Estimates, from a fitted model

For each compound: ML-estimated highest phonon frequency [cm⁻¹]; ML-estimated bulk modulus [GPa]; ML-estimated Debye temperature Θ_D [K]; ML-estimated thermal expansion coefficient [×10⁻⁶ K⁻¹]; ML-estimated melting point [K]
Mg2As0.91P1.09O7 1200 110 610 6.9 1505
Ca3Fe2O6 670 140 470 12 1791
cesium oxide (Cs3O4) 920 23 150 34 755
titanium cobalt oxide (Ti2Co2O7) 760 200 610 8 1891
SrC0.8N1.2 1900 52 280 14 1397
Ni2CdSnTe4 190 47 190 16 993
Sr3Al2Br2O5 800 74 360 14 1662
I2O7 910 28 270 29 465
Cs3Y3Zn3Si2Se13 420 25 190 18 1322
PtSi3P1.8As0.2 510 130 470 6.4 1382
cesium copper fluoride (CsCuF3) 520 30 230 22 964
zinc copper niobium sulfide (Zn2Cu2NbS5) 420 55 290 10 1333
Se(PO2)2 (P42/mbc) 1200 19 270 19 605
CaSmMgO3Cl 630 100 450 13 1951
Li3Fe2I4Br3 330 17 150 27 722
Pr2Ir4O9 670 190 350 7.5 1901
CeClPbO2 500 68 240 14 1560
rubidium bismuth bromide (RbBi2Br7) 180 14 110 32 628
KPr3Nb6S2O26 1100 90 390 8 1537
vanadium nitride (V2N) 650 260 680 7.7 2359
strontium cadmium oxide (Sr0.99Cd0.01O) 260 90 420 14 2648
F0.3Cl0.7 670 6.9 160 44 181
cesium aluminum sulfide (Cs2Al4S7) 550 20 220 19 1205
Zn0.53Fe0.47Cu2GeSe4 (I-42m) 270 66 250 9 1036
rubidium cerium holmium selenide (Rb3CeHo2Se6) 200 37 200 16 1614
K-Ni compound K3Ni60 310 160 430 13 1608
Tb2MnFeO6 650 170 440 9 1972
Cs2NaGd0.99Cr0.01Cl6 270 22 190 30 1053
hafnium zirconium nitride (Hf2ZrN4) 720 220 500 7.5 2712
SrVS0.24O2.76 720 140 490 12 1945
BeAl1.9417B0.05Cr0.0067Fe0.0016O4 960 240 1000 7.1 2096
Ag0.2Te0.8 160 38 160 20 697